Estimates, from a fitted model

# ML-estimated dielectric constant; ML-estimated coefficient of linear thermal expansion [10⁻⁶/K]; ML-estimated fundamental band gap [eV]; ML-estimated thermal conductivity κ [W/m·K]; ML-estimated rigidity [GPa]
I2Se0.24O3.76 11, 25.4, 2.63, 1.72, 16.6
EuSr4B3O10 11, 9.2, 3.41, 2.45, 41.1
Na3IO5 (P4/ncc) 7.3, 29.4, 3.34, 2.01, 23.8
Na2CeTa2O8 30, 10.5, 3.10, 2.34, 54
KZr3F13 7.7, 13.5, 8.23, 1.90, 20.5
TiTaScO6 40, 5.4, 3.68, 4.79, 93
AgY(MoO4)2 12, 10.7, 3.02, 1.84, 31.1
LaTiSbO6 22, 6.4, 3.58, 3.67, 58
Co3SiHg3O8 12, 10.9, 2.19, 1.80, 35.4
NiV2F12 5.5, 22.7, 2.67, 1.78, 18.0
TbMnS3 19, 13.1, 1.24, 1.41, 38.4
DyO(OH) (P21/m) 14, 11.1, 5.48, 3.33, 51
SrW0.93Mo0.07O4 9, 12.4, 4.64, 2.91, 34.7
PFeO3 7.8, 9.6, 3.26, 3.82, 44.5
NaGeBN2O9 5.3, 22.6, 4.90, 1.81, 18.0
Cs3BiO3 10, 25.5, 3.13, 0.62, 9.4
Al0.3In0.7N 11, 4.8, 2.01, 21.8, 75
PrLuW2O9 16, 7.7, 3.86, 2.16, 52
ZrTa2In4NiO14 28, 7.1, 3.70, 2.75, 80
Ta2Se3O14 17, 11.3, 4.09, 3.99, 30.2
AgCr(SO4)2 7.6, 11.5, 2.88, 2.05, 28.8
Sr4YB3O10 10, 9.8, 6.01, 1.60, 40.4
Al0.8B0.2N 10, 4.7, 5.91, 12.6, 136
Ca2La2Ge2W2O15 16, 7.5, 4.00, 1.95, 45.1
MgZn2MoO6 15, 10.6, 3.19, 2.85, 55
Mg3Tl2O6 13, 9.7, 2.65, 4.95, 58
Ba2CuPb2S7 18, 14.8, 1.15, 0.63, 17.4
SrHf0.51Ti0.49O3 60, 8.5, 3.48, 4.69, 102
Ba2Tb0.0002Ce0.0178HoNbO6.04 40, 7.5, 3.78, 2.95, 83
BaZr(GeS3)3 (P-6c2) 11, 7.7, 2.77, 0.90, 18.1
Cd4Ta2S9 19, 12.0, 1.95, 1.15, 19.0